This document contains no calculations or measurements, only machine-learned estimates of what each named method would give. Some random noise has been added.

The short answer is that the estimated HSE pair binding energy (neutral defects, energy released on pairing) for a defect pair of a boron interstitial and a silver interstitial (B_i–Ag_i) in hexagonal La2O3 (P-3m1, no. 164) is 1.9 eV.
For a system consisting of the Pd<sub>i</sub>–Co<sub>i</sub> complex in cubic BAs (F-43m, #216), the estimated HSE E<sub>bind</sub> (energy released on pairing) for neutral pair from neutral constituents is 1.2 eV.
For a Cl interstitial complexed with a Cr dopant on a W site in 2H-tungsten diselenide, we find the estimated HSE Eb (positive if bound) for neutral defects to be 0.1 eV.
Based on estimated HSE, the binding energy of the complex for neutral defects (isolated defects minus complex) for a pair made of a nitrogen vacancy and a sulfur interstitial defect in beta-silicon nitride is estimated at 7.46 eV.
